| Compound | Symmetry | Theory | Room-temperature resistivity [micro-ohm cm] |
|---|---|---|---|
| ErZn12 | I4/mmm | ML-DFT (r2SCAN) | 9.7 |
| Tb6Mn3MoIr14 | P-1 | ML-DFT (r2SCAN) | 117 |
| RhGa₃ | I4₁/amd | ML-DFT (r2SCAN) | 72 |
| Pd₆AuAl₂ | Fmmm | ML-DFT (r2SCAN) | 4.8 |
| Pd₆Ga₂Sb | P6̄2m | ML-PBEsol+SOC | 16.1 |
| ZrNbSi | Pnma | ML-DFT (r2SCAN) | 35.5 |
| TiNb₂N₃ | R3̄m | ML-DFT (r2SCAN) | 33.0 |
| Th₁₅Zr₅Ni₃RuN₁₆ | R3m | ML-DFT-PBEsol | 56 |
| Rb₈Na | P6₃/mcm | ML-DFT-PBEsol | 12.7 |
| La6RuPd2 | P21/c | ML-PBEsol+SOC | 244 |
| La₂Be₃Fe₁₂Pt₄ | Fmm2 | ML-DFT (r2SCAN) | 47 |
| Mn₃TiN₃ | Pmmm | ML-DFT (r2SCAN) | 56 |
| ScCu₂C₂ | P3̄m1 | ML-DFT (r2SCAN) | 12.5 |
| PuNp₂Te₂ | I4/mmm | ML-PBEsol+SOC | 85 |
| NiIr2Zn | Cm | ML-DFT (r2SCAN) | 19.6 |
| La₂Th₅AlSi₁₄ | P6/mmm | ML-DFT (r2SCAN) | 37.5 |
| PdSeB₂ | Amm2 | ML-DFT-PBEsol | 25.4 |
| Zr₂Ga | I4/mcm | ML-PBEsol+SOC | 41.1 |
| NdPt2B2C | I4/mmm | ML-DFT (r2SCAN) | 34.8 |
| BaRhGe | P2₁3 | ML-PBEsol+SOC | 74 |
| ZrYAs₂ | R3̄m | ML-DFT (r2SCAN) | 23.7 |
| Li₈Co₃Si₇B₄ | Im3̄m | ML-DFT (r2SCAN) | 37.7 |
| BaCu8As4 | I4/m | ML-DFT-PBEsol | 34.9 |
| Ni₃Sn₂Ga | Pn3̄m | ML-DFT (r2SCAN) | 9.6 |